Output of a DFT surrogate for possibly hypothetical materials (not simulated directly)

With ML-r²SCAN, we obtain for amorphous Si0.66Mg0.28Sc0.06OxNy (N/(N+O) = 0.07) (remark: a learned potential made the glass) an estimated electronic band gap taking tail states into account of 3.81 eV.
With ML-r²SCAN, we obtain for Mn7Ni8Al5 in P4/mmm an elastic shear modulus of 67 GPa.
With ML-r2SCAN+rVV10 with HSE06 band edges, we obtain for a hexagonal K3Bi(10-11)/tetragonal ZnSnP2(110) junction a valence band offset of K3Bi with respect to ZnSnP2 of 0.68 eV.
Calculations on amorphous Si0.75Al0.23Ca0.02OxNy (N/(N+O) = 0.62) with ML-r2SCAN+rVV10 (remark: a learned potential made the glass) yield a formation energy of -1.79 eV atom⁻¹.
Calculations on Cu on Be's site in MgBeSn2As4 in I-4 with ML-HSE (remark: further charges may be stable) yield a (+/0) level relative to the valence band maximum of 0.04 eV.
With ML-r2SCAN with HSE06 band edges, we obtain for Ni3B/SiGe(100) (remark: this method failed a lab check) an n-SBH of 0.69 eV.
With ML-r2SCAN+rVV10, we obtain for the (10-11) surface plane of SrCa2Bi2 in P-3m1, No. 164 (from the bulk band edges) an E_vac − E_VBM of 3.43 eV.
Calculations on the interface of InxAl1−xSb (x = 0.875) with GaAs1−xSbx (x = 0.9375), (001) orientation, at the in-plane lattice constant of In0.8125Al0.1875Sb with ML-HSE06 + spin-orbit coupling (remark: this method failed a lab check) yield a conduction band offset of GaAs0.0625Sb0.9375 with respect to In0.875Al0.125Sb of -0.28 eV.
Calculations on the (10-2) surface of Ag2PdSnF8 in P-1 with ML-r²SCAN yield an E_vac − E_VBM of 6.89 eV.
With ML-HSE, we obtain for Ba2AlF7 in C2/c an estimated bandgap of 8.99 eV.
With ML-HSE06 + spin-orbit coupling, we obtain for the interface of In0.6875Ga0.3125As0.8125P0.1875 with MgS1−xSex (x = 0.1875), (001) orientation, at the in-plane lattice constant of GaAs (remark: this method failed a lab check) a valence band offset of In0.6875Ga0.3125As0.8125P0.1875 with respect to MgS0.8125Se0.1875 of 2.34 eV.
With ML-r²SCAN, we obtain for Mn and Ni on each other's sites in MnNi2Ge3C in Ibca, No. 73 (charge: 0) a formation energy of a close antisite pair of 0.85 eV.